Properties predicted by machine learning for possibly hypothetical materials (not first-principles results):

We ran ML-r2SCAN+rVV10 on CuLa6Te2 in P-62m and found that its DOS at EF is 0.91 per eV per atom.

We ran ML-r²SCAN on Sn2Nb6C in P2_1/c and found that its DOS at EF is 0.524 per eV per atom.

When AlCr4Mo in P4/mmm is calculated with ML-r²SCAN, the DOS at EF is 0.339 per eV per atom.

When CoPdSn4 in R-3m is calculated with ML-r²SCAN, the DOS at EF is 0.317 per eV per atom.